Machine-learning estimates, not calculations

* α-Al2O3 (space group R-3c), Be on Al's site next to P on O's site: ML-DFT-HSE06 binding energy (positive if they attract) (Be_Al(-1) + P_O(+1) → Be_Al–P_O(0)) 1.32 eV
* 3C-silicon carbide, Cd_Si-Na_i: surrogate DFT-HSE06 binding energy (positive if they attract) (Cd_Si(0) + Na_i(+1) → Cd_Si–Na_i(+1)) 0.43 eV
* HfO2 (hafnium oxide) (space group Pca21), In_Hf-V_O: ML-estimated DFT-HSE06 binding energy (positive if they attract) (In_Hf(-1) + v_O(+2) → In_Hf–v_O(+1)) 0.93 eV
* h-boron nitride, Li_B-Mg_B: ML-estimated DFT-HSE06 binding energy (positive if they attract) (between neutral defects) 2.43 eV